Estimated by a model fitted to DFT

crystal, functional, remark, work of separation [J/m²]
Pt3Ge2(100)/Cu2GeS3(010) junction, ML-r2SCAN+rVV10, this method failed a lab check: work of separation, 1.75